{"formula": "Na3CeLu2S6", "sg": "C2/m", "xc": "ML-r2SCAN meta-GGA", "ΔHf [eV per atom]": -2.11}